# Machine-learning estimates (not simulated directly)

AgAsSe4Zn (210) (space group Pna2_1, no. 33), from the bulk band edges | ML-DFT (r2SCAN) | electron affinity χ: 4.73 eV
F4NiSr (101) (space group I4/mcm, no. 140), from the bulk band edges | ML-hybrid DFT (HSE06) | electron affinity χ: 2.02 eV
Bi4K5Na5O22 (010) (space group Pm, no. 6), from the bulk band edges | ML-hybrid DFT (HSE06) | electron affinity χ: 3.11 eV
AlF6Sr (10-1) (space group P-1, no. 2), from the bulk band edges | ML-hybrid DFT (HSE06) | electron affinity χ: 6.93 eV
CuIrS2 (space group P2), (101) surface, from the bulk band edges | ML-DFT (r2SCAN) | electron affinity χ: 4.79 eV
potassium hexafluorostannate(IV) (K2SnF6) (space group P2_1/c, no. 14), (100) facet, from the bulk band edges | ML-hybrid DFT (HSE06) | electron affinity χ: 1.56 eV
Mg3MoN4 (space group Pmn21), (110) surface, from the bulk band edges | ML-DFT (r2SCAN) | electron affinity χ: 1.35 eV
In2S4Sn (101) (space group Pnma, no. 62), from the bulk band edges | ML-DFT (r2SCAN) | electron affinity χ: 4.57 eV